Machine-learning estimates, not calculations

1. 3C-CSi [F-43m], O diffusing interstitially, doubly negative: surrogate DFT-HSE06 migration barrier 2.89 eV
2. ZrO2 [P21/c], B migration by the vacancy mechanism, monoclinic, on Zr's site, paired with a vacancy of Zr, charge -5: ML-predicted DFT-HSE06 migration barrier 2.22 eV